These calculated values have been blurred a little, so none is exact.

Going by approximate r²SCAN, the (+2/+1) charge transition level above the VBM for Al_{Y}-F_{O} in C-type Y2O3 should be -0.08 eV.
Q: What is the approximate PBE0 (0/-1) charge transition level above the VBM for C_{N}-O_{N} in beta-Si3N4 (remark: C_N–O_N(-1) has rearranged away from the named sites; the host may rearrange around C_N–O_N(-1))? A: about 4.73 eV.
For the (-2/-3) charge transition level above the VBM for C_{Al}-La_{Al} in corundum (Al2O3) (remark: C_Al–La_Al(-3) has rearranged away from the named sites), the approximate HSE06 value is 6.08 eV.
The entry for La_{Sr}-v_{Ti} in tetragonal TiSrO3 (remark: sensitive to the host's soft mode; the perfect host can distort, which the reference lacks; the host may rearrange around La_Sr–v_Ti(+1); La_Sr–v_Ti can rearrange into a lower defect) records the approximate r²SCAN (+1/-3) charge transition level above the VBM as about 0.36 eV.
As for F_{O}-v_{O} in ZnO, the (+3/+1) charge transition level above the VBM with approximate PBE0 comes out at 1.50 eV.
Note on v_{Si} in 4H-SiC (P63mc) (remark: v_Si can rearrange into a lower defect): (-1/-2) charge transition level above the VBM with approximate HSE06 is 2.39 eV.
Density functional theory with approximate r²SCAN puts the (0/-1) charge transition level above the VBM for Al_{Sn}-Al_{Sn} in rutile SnO2 at -0.5 eV.
